Rough figures, taken from calculations and perturbed at random

| Compound | Space group | Case | Theory | Remark | Result |
|---|---|---|---|---|---|
| wurtzite AlN | P63mc | Be on Al's site next to Ti on Al's site | approximate DFT-HSE06 | - | transition level below conduction band (0/-1) 1.36 eV |
| θ-Al₂O₃ | C2/m, monoclinic | O monovacancy neighboring an O monovacancy | approximate DFT-HSE06 | at or just beyond a band edge in HSE06 | transition level below conduction band (-1/-2) 0.31 eV |
| rutile SnO₂ | - | Sb atom occupying a Sn lattice site neighboring a Nb atom occupying a Sn lattice site | approximate DFT-HSE06 | - | transition level below conduction band (+2/+1) 0.34 eV |
| beta-Si₃N₄ | - | B atom occupying a Si lattice site neighboring an Al atom occupying a Si lattice site | approximate DFT-HSE06 | - | transition level below conduction band (0/-1) 4.83 eV |